Estimated by a model fitted to DFT

Task: estimate the estimated r2SCAN+rVV10 result for I4/mcm Ta2B(101) on R-3m Sb(0001).
Answer: work of separation 2.6 J/m²